Surrogate-model predictions

Q: What does estimated HSE06 give for diffusion of O-site Br via O vacancies in wurtzite BeO (1+ charge state)?
A: The migration barrier is 5.04 eV.

Q: What does ML-predicted r²SCAN give for Co_i diffusion in cuprite Cu2O (neutral charge state)?
A: The migration barrier is 0.5 eV.

Q: What does surrogate r²SCAN give for diffusion of Cd-site La via Cd vacancies in zinc-blende CdTe (1- charge state)?
A: The migration barrier is 1.44 eV.

Q: What does estimated r²SCAN give for Y migration by the vacancy mechanism in BAs (F-43m) (zinc-blende, on B's site, paired with a vacancy of B, charge +3)?
A: The migration barrier is 3.96 eV.